Rough figures, taken from calculations and perturbed at random

approximate HSE06 run on monoclinic zirconia, Si–vacancy defect pair (Si_Zr–V_O) finished: transition level above valence band (+2/0) = 4.14 eV
approximate HSE06 run on 2H-aluminum nitride, B–Si defect pair (B_Al–Si_Al) finished: transition level above valence band (0/-1) = 5.45 eV